# Machine-learning estimates for known or invented materials

Crystal; Space group; Theory; Reflectivity for light of wavelength 550 nm [%]
MgTiRhPt; F-43m, no. 216; ML-DFT-r2SCAN; 45.5
La2V3CdSi4; P-4m2, no. 115; ML-DFT-r2SCAN; 49.7
ordered SrIrGe0.5Sn1.5; Cm, no. 8; ML-DFT-r2SCAN; 42.5
IrCu4Ag; P3m1, no. 156; ML-DFT-r2SCAN; 65.9
Ti2CrSi6; C222, no. 21; ML-DFT-r2SCAN; 49.5
BaPd2Ag2; I4/mmm, no. 139; ML-DFT-r2SCAN; 45.9
V5Ca3; Cmmm, no. 65; ML-DFT-r2SCAN; 51.6
YPd6Al5; Cmmm, no. 65; ML-DFT-r2SCAN; 51.8
Y3RhPt2Ba2Sn; Amm2, no. 38; ML-DFT-r2SCAN; 44.2
La4Nb3Ge2SeS10; P6/m; ML-DFT-r2SCAN; 36.5
CaAu2Ru3; P6/mmm, no. 191; ML-DFT-r2SCAN; 64.1
La3Pd2CuHf3; P-62m, no. 189; ML-DFT-r2SCAN; 58.7
Ta10Os4Pd3Ru8Au5; Cm, no. 8; ML-DFT-r2SCAN; 54.5
MgAgGa; C2221, no. 20; ML-DFT-r2SCAN; 72.1
Y4Ir3Cu; P4/mmm, no. 123; ML-DFT-r2SCAN; 44.3
Zr6C5O; C2/m, no. 12; ML-DFT-r2SCAN; 32.1